Estimates, from a fitted model

For each compound: ML-estimated volume per atom [Å³ per atom]; ML-estimated formation enthalpy [eV/atom]; ML-estimated characteristic Debye temperature [K]; ML-estimated fusion temperature [K]; ML-estimated coefficient of thermal conductivity [W/(m K)]
Ca2Tb2Co4O11 is 10.5, -2.43, 494, 1833, 3.2
CsVP2O9 is 15.6, -2.41, 318, 983, 2.1
Rb4Na2CuO4 is 20, -1.30, 236, 982, 1.1
RbH9O5 is 9.5, -1.17, 322, 433, 1.4
SbBr3F2 is 29, -1.19, 124, 333, 1.1
PdH6S6C4 is 15.1, 0.04, 211, 469, 2.7
Hf7H6CoN4 is 10.2, -1.09, 404, 1988, 20
H2Al3N3Cl3 is 13.9, -1.36, 417, 861, 6.0
AgZn3Ru4O12 is 10.6, -1.25, 465, 1441, 4.2
SbGaHg2Cl4 is 29, -0.87, 135, 522, 0.53
YbAg8As4 is 18.9, -0.18, 181, 1085, 5.3
YbSi2Ag2 is 18.4, -0.36, 273, 1398, 33
PbAlF5 is 13.1, -3.20, 304, 933, 1.5
Sc0.4Zr0.6Al3 is 17.4, -0.52, 578, 1773, 48
SrGa6HgO11 is 13.3, -2.17, 354, 1630, 2.4
MgEr2H8 is 9.4, -0.51, 470, 1177, 3.8
In2Ge2Pb2O9 is 14.1, -1.73, 315, 1384, 2.4
Mg14Sc4In8Te4As7 is 24, -0.69, 254, 1344, 8
C8F5NiS5 is 16.5, -0.42, 216, 514, 2.4
Mn0.11TeSi0.89 is 28, -0.16, 206, 890, 2.1
Sr6PH6SNO3 is 16.5, -1.60, 313, 1240, 1.8
In0.84Te0.25Au0.75 is 23, -0.23, 144, 708, 19
Tl2PdCl6 is 27, -0.85, 135, 581, 0.8
TbP2Rh3 is 15.1, -1.09, 358, 1935, 13